Estimates, from a fitted model

Columns: ML-estimated volume per atom [Å³]; ML-estimated Young's modulus [GPa]; ML-estimated highest Γ-point phonon frequency [cm⁻¹]; ML-estimated melting point [K]
rhombohedral Cr2Fe3H6O14Rb (No. 166) is 11.25, 67, 2201, 878
hexagonal Cs2H2PtC4Fe4S (No. 169) is 16.62, 65, 1793, 1086
NaCoTe2H2O9 is 10.90, 100, 1609, 998
Hf0.75Zr0.25GeO4 is 10.51, 250, 820, 1904
CsVMoO6 is 16.80, 50, 1056, 1088
BaCdSi is 29.3, 65, 264, 1247
Bi2In4Te9 is 32.8, 42, 159, 895
monoclinic ZnH2C4N2O2 (No. 15) is 11.54, 26, 3106, 636
KCrWO6 is 15.33, 52, 1064, 1098
OPrSe2Tb is 22.3, 90, 404, 1782
Al7Au3Ge is 17.43, 110, 321, 1073
CsBe4Ga4B12O28 is 8.69, 250, 1334, 1498
NaHgPO4 is 12.79, 73, 1056, 1015
K2LiNbSe4 (P-1) is 29.7, 19, 399, 981
triclinic Ag9HMn3O28P8 (No. 2) is 12.41, 62, 1341, 988
FNa3O9PbSi3 is 13.06, 80, 1060, 1260